These calculated values have been blurred a little, so none is exact.

Approximate r2SCAN predicts the change in the band offsets of Si$_{0.5}$Ge$_{0.5}$ relative to Si for Sn in place of Ge or Si at the interface of Si0.5Ge0.5 on Si(110) (1.19×10¹⁴ per cm²) (remark: the alloy is an ordered stand-in) to be 0.0 eV.
Going by approximate r2SCAN, the change in the band offsets of Si$_{0.75}$Ge$_{0.25}$ relative to Si for Sn incorporated on Ge or Si sites at the boundary between the Si$_{0.75}$Ge$_{0.25}$ layer and the underlying Si(001) (0.42×10¹⁴ atoms/cm²) (remark: the alloy is an ordered stand-in) should be about -0.03 eV.
The short answer is that the approximate HSE06 change in band lineup (Al$_{0.5}$Ga$_{0.5}$As minus GaAs) for the Al$_{0.5}$Ga$_{0.5}$As/GaAs(001) heterojunction with an interfacial P_As defect (1.56×10¹⁴ atoms/cm²) is about 0.00 eV.
As for InAs on GaSb(001) with Cl incorporated interstitially at the interface (1.33×10¹⁴ atoms/cm²), the change in band lineup (InAs minus GaSb) with approximate HSE06 comes out at about 0.17 eV.
For C substituting for Ge or Si at the interface of Ge grown on Si$_{0.25}$Ge$_{0.75}$(001) (1.59×10¹⁴ atoms/cm²) (remark: the alloy is an ordered stand-in), the band offset shift (Ge − Si$_{0.25}$Ge$_{0.75}$) expected from approximate HSE06 is about -0.02 eV.
At the approximate HSE06 level, the change in band lineup (Al$_{0.25}$Ga$_{0.75}$As minus GaAs) for Al- or Ga-site In at the Al$_{0.25}$Ga$_{0.75}$As-on-GaAs(001) interface (1.56×10¹⁴ atoms/cm²) is about 0.0 eV.
When B in place of Al or Ga at the interface of AlN on GaN(0001) (0.71×10¹⁴ per cm²) is treated with approximate r2SCAN, the change in band lineup (AlN minus GaN) is about 0.03 eV.
Note that the approximate r2SCAN change in band lineup (In$_{0.25}$Ga$_{0.75}$As minus GaAs) for Sc in place of Ga or In at the interface of In0.25Ga0.75As on GaAs(001) (1.56×10¹⁴ per cm²) is about -0.01 eV.
Next is sulfur occupying the germanium site at the interface of GaAs grown on (001)-oriented germanium (0.78×10¹⁴ atoms/cm²), where approximate r2SCAN puts the change in the band offsets of GaAs relative to Ge at 0.20 eV.
In the case of Al- or Ga-site In at the AlAs-on-GaAs(001) interface (0.78×10¹⁴ atoms/cm²), the change in band lineup (AlAs minus GaAs) from approximate r2SCAN is about -0.01 eV.
With exchange and correlation described by approximate r2SCAN, the change in band lineup (AlAs minus GaAs) for Al- or Ga-site In at the AlAs-on-GaAs(001) interface (0.78×10¹⁴ atoms/cm²) is about 0.0 eV.
